# Machine-learning estimates for possibly hypothetical materials (not calculations)

With an ML model of the study of adsorption in HSE06+D4 (starting from r2SCAN's structures), we obtain for tetragonal Pd<sub>5</sub>AlN(112) (space group P4/mmm) an E<sub>ads</sub>(O) from HSE06+D4 of 0.4 eV.
With ML-r²SCAN, we obtain for orthorhombic BaPd<sub>3</sub>In<sub>2</sub> (space group Cmcm) a bulk elastic modulus of 77 GPa.
With ML-r2SCAN+rVV10, we obtain for NaLi3Np4Tl8S16 (space group P1) a m<sub>e</sub>* of 9 m₀.
Calculations on rhombohedral Ta<sub>3</sub>C<sub>2</sub>S (space group R3m) with ML-HSE06 yield an estimated band-gap energy of 0.0 eV.
With ML-HSE06, we obtain for orthorhombic BeCr<sub>2</sub>O<sub>4</sub> (space group Cmcm) an electronic part of the relative permittivity (ε<sub>el</sub>) of 4.5.
Calculations on the a-Ta<sub>0.6</sub>Si<sub>0.4</sub>O<sub>2.3</sub>/Si interface with ML-r2SCAN with hybrid band edges (remark: a learned potential made the glass; this method failed a lab check) yield a conduction band offset of Ta<sub>0.6</sub>Si<sub>0.4</sub>O<sub>2.3</sub> with respect to Si of 0.9 eV.
Calculations on a carbon-on-nitrogen substitution in orthorhombic Ca<sub>4</sub>MgGe<sub>2</sub>N<sub>6</sub> (space group Fddd) (at the allowed chemical potentials that minimize its formation energy) with ML-r2SCAN with HSE06 band edges (remark: further charges may be stable) yield a midgap formation energy of 2.0 eV.
Calculations on a-(Al<sub>2</sub>O<sub>3</sub>)<sub>0.398</sub>(GeO<sub>2</sub>)<sub>0.496</sub>(La<sub>2</sub>O<sub>3</sub>)<sub>0.105</sub> with ML-r2SCAN+rVV10 (remark: a learned potential made the glass) yield a density (d) of 4.2 g cm⁻³.
With ML-r2SCAN+D4, we obtain for monoclinic N<sub>2</sub>O<sub>3</sub> (space group P2<sub>1</sub>/c) a low-frequency dielectric constant of 4.4.
With ML-r²SCAN, we obtain for SiO<sub>2</sub>/HfO<sub>2</sub> (amorphous, dipole layer: Gd oxide) (remark: a learned potential made the glass; this method failed a lab check; the HfO2 is largely crystalline) a change in threshold voltage of -0.45 V.
Calculations on monoclinic Na<sub>5</sub>GaPo<sub>4</sub> (space group P2<sub>1</sub>/m) with ML-r²SCAN yield an estimated band-gap energy of 1.1 eV.
With ML-r²SCAN, we obtain for monoclinic Sr<sub>4</sub>Y<sub>2</sub>In<sub>4</sub>Cu<sub>5</sub>Au<sub>19</sub> (space group Cm) a bulk elastic modulus of 91 GPa.
With ML-r²SCAN, we obtain for tetragonal PtS (space group P4<sub>2</sub>/mmc) an electronic part of the relative permittivity (ε<sub>el</sub>) of 12.
Calculations on triclinic Na<sub>4</sub>TeO<sub>5</sub> (space group P1) with ML-r2SCANh yield a low-frequency dielectric constant of 8.
With ML-HSE06, we obtain for a nitrogen-on-sulfur substitution in monoclinic Ga<sub>2</sub>S<sub>3</sub> (space group Cc) (remark: further charges may be stable) a (0/1−) charge transition level above the VBM of 0.6 eV.
With ML-r2SCAN with HSE06 band edges, we obtain for a PdSn/F-terminated diamond(100) stack (remark: this method failed a lab check) an n-type Schottky barrier of 1.4 eV.